formula; theory; remark; estimated Tauc gap [eV]
amorphous Ge0.55Si0.45O1.63N0.24; ML-r2SCAN with HSE06's shift; "a learned potential made the glass; this method failed a lab check"; 4.63
amorphous Ge52Se32Te16; ML-r2SCAN with HSE06's shift; "a learned potential made the glass; this method failed a lab check"; 0.55
amorphous GeO2-TiO2-SiO2 (27 mol% TiO2 and 18 mol% SiO2, balance GeO2); ML-r2SCAN with HSE06's shift; "a learned potential made the glass; this method failed a lab check"; 4.85
amorphous Ta2O5-Y2O3-Lu2O3 (molar ratio 86:11:3); ML-r2SCAN with HSE06's shift; "a learned potential made the glass; this method failed a lab check"; 4.71
amorphous CaO-MgO-Al2O3 (molar ratio 81:16.4:2.6); ML-r2SCAN with HSE06's shift; "a learned potential made the glass; this method failed a lab check"; 4.45
amorphous Ta2O5-Al2O3-Y2O3-BaO (molar ratio 45.2:15.7:13:26.1); ML-r2SCAN with HSE06's shift; "a learned potential made the glass; this method failed a lab check"; 5.00
amorphous In51W21Zn15Sb13 oxide; ML-r2SCAN with HSE06's shift; "a learned potential made the glass; this method failed a lab check"; 3.37
amorphous Ge69Al24P7 oxide; ML-r2SCAN with HSE06's shift; "a learned potential made the glass; this method failed a lab check"; 4.78
amorphous Ni oxide; ML-r2SCAN with HSE06's shift; "a learned potential made the glass; this method failed a lab check"; 4.15
amorphous Ta2O5-HfO2-ZrO2 (molar ratio 55:29.5:15.5); ML-r2SCAN with HSE06's shift; "a learned potential made the glass; this method failed a lab check"; 4.73
amorphous Te47Ge41Sn8In4; ML-r2SCAN with HSE06's shift; "a learned potential made the glass; this method failed a lab check"; 0.30
amorphous SiO2-Ga2O3-ZnO-WO3 (molar ratio 42.8:15.6:23.1:18.5); ML-r2SCAN with HSE06's shift; "a learned potential made the glass; this method failed a lab check"; 4.54